Machine-learning estimates, not calculations

polar orthorhombic HfO₂ (Pca2₁), La_Hf–W_Hf pair by ML-estimated HSE06 (remark: shallow levels aren't counted) => transition level ε(0/1-) measured from the VBM 3.69 eV
hexagonal La₂O₃ (P3̄m1), Cl_O–Sn_La pair by ML-estimated HSE06 (remark: shallow levels aren't counted) => transition level ε(4+/2+) measured from the VBM 0.38 eV